Approximate values from a learned model for real and hypothetical materials

La3Cu2 (space group C2/m), (2 0 -1) face by ML-DFT-r2SCAN -> work function 2.78 eV
BiSnF7 (space group P21/c), Bi vacancy by ML-r2SCAN with HSE06 band edges (remark: further charges may be stable) -> transition level above valence band (0/-1) 1.51 eV
Hg2P2O7·2H2O (space group P-1), Li(Hg) defect by ML-r2SCAN with HSE06 band edges (remark: further charges may be stable) -> transition level above valence band (0/-1) 1.41 eV
amorphous SiAlTiYOx (Si:Al:Ti:Y = 43:32:14:11) by ML-DFT-r2SCAN (remark: a learned potential made the glass) -> estimated gap with tail states 3.28 eV
RbCaVS4 (space group P21/m) by ML-r2SCAN+rVV10 -> shear modulus 11.6 GPa
Pm-3m ZrIr3(100) on Fm-3m InTe(100) by ML-r2SCAN+rVV10 (remark: this method failed a lab check) -> work of separation 2.87 J/m²
Sr2CaSb2 (space group P-1), 300 K by ML-r2SCAN+rVV10 -> isotopically pure lattice thermal conductivity 1.06 W/(m K)
single-layer ZrS2 on a Rh(111) electrode by ML-r2SCAN+rVV10 with HSE06 band edges (remark: this method failed a lab check) -> electron barrier 0.64 eV
CdCN2 (space group P21/c), (011) surface, from the bulk band edges by ML-DFT-HSE06 -> ionization potential 6.03 eV
Pt3Ga4 (space group C2/m), (1 3 1) face by ML-DFT-r2SCAN -> work function 4.56 eV
Ba6Ca7H26 (space group Immm) by ML-DFT-r2SCAN -> electronic permittivity 3.90
YNi on an InAlP2(001) substrate by ML-DFT-r2SCAN -> interface energy -1.54 J/m²
BiVWO6 (space group C2/c) by ML-r2SCAN+U and HSE06 -> electronic permittivity 5.61
PbRe on top of amorphous SiO2 by ML-DFT-r2SCAN (remark: a learned potential made the glass; this method failed a lab check) -> effective work function 3.92 eV
junction between BaTiO3 and YInO3 grown on LaAlO3(001) by an ML model of a dielectric-dependent hybrid + spin-orbit coupling (remark: this method failed a lab check) -> electron barrier from the first layer into the second 1.67 eV
Cu4YAs2 (space group R-3m) by ML-r2SCAN+D4 -> bulk modulus 110 GPa
BiSb2As (space group Pmn21) by ML-r2SCAN+rVV10 -> bulk modulus 36.5 GPa
Fe3AsN (space group I4/mcm), neutral N vacancy, N-rich by ML-DFT-r2SCAN -> formation energy 0.95 eV
TlGa26P27 (space group F-43m) by ML-r2SCAN+rVV10 -> shear modulus 56 GPa
body-centered cubic columbium, copper dissolved at low concentration by ML-DFT-r2SCAN -> heat of solution from its element 0.46 eV
AuMo3Te3 (space group P63/m), (11-20) surface by ML-DFT-r2SCAN -> adsorption energy of O by r2SCAN 1.13 eV
Ca2Ir4GaP3 (space group P-3) by ML-DFT-r2SCAN -> plasma frequency 3.21 eV
bismuth orthovanadate (space group I41/a), O(i) defect, in the growth environment that most promotes this defect by ML-r2SCAN with HSE06 band edges (remark: further charges may be stable) -> formation energy with Fermi level in mid gap 2.43 eV
ScPd3 on an AlN(000-1) substrate by ML-r2SCAN with HSE06 band edges (remark: this method failed a lab check) -> electron barrier 2.05 eV
Sn2Tl2O7 (space group I41/amd) by ML-r2SCAN+U and HSE06 -> static dielectric constant 19.9
barium perrhenate (space group P-3m1) by ML-r2SCAN+rVV10 -> estimated band gap 4.57 eV
TiSi-ended Mn5Si3-type Ti5Si3(10−11)–K(110) interface by ML-r2SCAN+rVV10 (remark: this method failed a lab check) -> work of separation 0.96 J/m²
Sc3CoC4 on an AlAs(110) substrate by ML-r2SCAN with HSE06 band edges (remark: this method failed a lab check) -> electron barrier 0.62 eV
amorphous TiGeNbZrOx (Ti:Ge:Nb:Zr = 35:33:24:8) by ML-r2SCAN+rVV10 (remark: a learned potential made the glass) -> formation energy -2.68 eV/atom
KCaWReO8 (space group I41/a) by ML-r2SCANh (remark: without LO-TO splitting) -> highest zone-center phonon frequency 1013 cm⁻¹
junction between KxNa1−xNbO3 (x = 0.5) and KTaxNb1−xO3 (x = 0.75) grown on YLuO3(001) by an ML model of a dielectric-dependent hybrid + spin-orbit coupling (remark: this method failed a lab check) -> hole barrier from the first layer into the second 0.16 eV
Ti5Ge4Se14 (space group C2/m), (001) surface by ML-r2SCAN+rVV10 -> surface energy 0.16 J/m²